Task: estimate the ML-DFT-r2SCAN result for Sr2YTi4In2Sb3 (C2/m).
Answer: unscreened Drude ħω_p 1.57 eV

Task: estimate the ML-DFT-r2SCAN result for LaIrIn4Ga (P4/mmm).
Answer: unscreened Drude ħω_p 4.81 eV

Task: estimate the ML-DFT-r2SCAN result for RhIrZnGa (F-43m).
Answer: unscreened Drude ħω_p 6.32 eV

Task: estimate the ML-DFT-r2SCAN result for Rh5CoAs (P4/mmm).
Answer: unscreened Drude ħω_p 4.48 eV

Task: estimate the ML-DFT-r2SCAN result for AuV2Si (P63/m).
Answer: unscreened Drude ħω_p 2.67 eV

Q: What does ML-DFT-r2SCAN give for Ac4SbN2Mg (P-6m2)?
A: The unscreened Drude ħω_p is 2.32 eV.

Task: estimate the ML-DFT-r2SCAN result for Yb2Zn4In11CuIr2 (Pmmm).
Answer: unscreened Drude ħω_p 3.84 eV

Task: estimate the ML-DFT-r2SCAN result for BiGa3Pt4Mg2 (P-4m2).
Answer: unscreened Drude ħω_p 4.51 eV